Estimates, from a fitted model

For each compound: ML-estimated band gap E_g [eV]; ML-estimated bulk modulus [GPa]; ML-estimated θ_D [kelvin]
Zn2GdInTe5 1.25, 35, 184
CuNb2V2O11 1.69, 100, 440
Mg2GeS4 3.15, 56, 375
Cs0.9K0.1IO3 4.12, 22, 187
SrGa0.5Al0.5H5 3.81, 39, 437
Ag0.65Bi0.45I1.88Br0.12 1.63, 16, 107
Ba3Sn0.5Bi2.5Se8 0.77, 39, 182
bismuth selenochloride (BiSeCl) 1.52, 30, 149
Dy3Mg0.35Cd0.15SiS7 2.70, 74, 300
MoS0.69Se1.31 1.67, 50, 274
SnS0.6Se0.4 0.99, 37, 205
K2Pt(BrO3)6 2.79, 22, 223
Sn0.92Mn0.08O2 3.59, 210, 546
Sr1.72La0.28CrWO6 0.82, 160, 461
BiOCl0.03Br0.97 2.77, 43, 168
cubic Na2LiAl0.85Ga0.15H6 (Fm-3m) 4.07, 32, 552